Rough figures, taken from calculations and perturbed at random

{"compound": "3C-silicon carbide", "space_group": "F-43m", "system": "substitutional P impurity at the Si site next to a substitutional B impurity at the C site", "method": "approximate DFT-HSE06", "binding energy (positive if they attract) (B_C(0) + P_Si(+1) → B_C–P_Si(+1)) [eV]": 0.67}